The material of interest, Ba2Sr2As2O (space group I4/mmm), has an ML-estimated forbidden gap of 1.48 eV.

The material of interest, Mg5In3O9F, has an ML-estimated forbidden gap of 4.07 eV.

The material of interest, CeTmSnSe4, has an ML-estimated forbidden gap of 0.91 eV.

The material of interest, BaY2S4, has an ML-estimated volume modulus of 71 GPa.